formula; method; remark; effective workfunction Φ_eff [eV]
a-HfO2 covered by Al3Sr; ML-r2SCAN meta-GGA; "a learned potential made the glass; this method failed a lab check"; 3.28
a-Al2O3 covered by Ca3Zn; ML-r2SCAN meta-GGA; "a learned potential made the glass; this method failed a lab check"; 3.27
BaLa on amorphous Al2O3; ML-r2SCAN meta-GGA; "a learned potential made the glass; this method failed a lab check"; 3.28
a-Al2O3 covered by crystalline AuMo, with 7 interfacial O atoms per nm²; ML-r2SCAN meta-GGA; "a learned potential made the glass; this method failed a lab check"; 5.66